{"formula": "Zn3Te", "sg": "I4/mmm", "xc": "ML-DFT (r2SCAN)", "magnetic moment [μB per atom]": 0.000}
{"formula": "CoRh2P2", "sg": "I4/mmm", "xc": "ML-DFT (r2SCAN)", "largest spin moment within a sphere [μB]": 0.55}
{"formula": "Pt6Zn5", "sg": "Pmmn", "xc": "ML-DFT (r2SCAN)", "interband ε2 (1.25 eV)": 30.0}
{"formula": "Cs3P", "sg": "P63/mmc", "xc": "ML-DFT (r2SCAN)", "estimated gap slope with log volume [eV]": -1.63}
{"formula": "La3Nb2N5Se2", "sg": "I4/mmm, no. 139", "xc": "ML-hybrid DFT (HSE06)", "estimated least direct gap with spin-orbit coupling [eV]": 0.42}
{"formula": "Ba10H4NaN5O2", "sg": "P-1, no. 2", "xc": "ML-r2SCAN + SOC", "valence spin splitting coefficient α [eV Å]": 0.0000}
{"formula": "Ba3SbN", "sg": "P63/mmc, no. 194", "case": "temperature: 300 K", "xc": "ML-r2SCAN+rVV10", "frequency below which heat is carried (90%) [cm-1]": 227}
{"formula": "AlO2F3", "sg": "P21/m, no. 11", "xc": "ML-r2SCAN+rVV10 and r2SCAN", "electron Frohlich coupling": 11.3}